A fitted model's guesses for real and hypothetical materials (not simulated directly):

Formula  Symmetry  Method  Result
Ag5MgPd6  Cmmm, orthorhombic  ML-r2SCAN  reflectivity for light of wavelength 650 nm 59 %
O12Tl5V3  Ia-3d, cubic  ML-r2SCAN+U  formation enthalpy with spin-orbit coupling -1.7 eV/atom
CdSSb14Se21  P21/c, monoclinic  ML-HSE06  birefringence δ 0.83
Al10PdPt6RhSc2  P-3m1, trigonal  ML-r2SCAN  volume-normalised absorption cross-section of a small spherical particle in water over 700–1350 nm 5.9 μm²/μm³
CuAl3Sb2Se2  P-4m2  ML-r2SCAN shifted to the HSE06 gap  photon energy at which the direct absorption coefficient reaches 1 μm⁻¹ 1.7 eV
CsTeF6  R-3m  ML-r2SCAN  estimated Eg (with SOC) 0.2 eV
AsAuGeSn  R3m, rhombohedral  ML-r2SCAN+rVV10  DOS(EF) 0.32 per eV per atom
Ca5Ir6Ta  Immm, orthorhombic  ML-r2SCAN  resistivity–mean free path product along the worst axis 17 ×10⁻¹⁶ Ω m²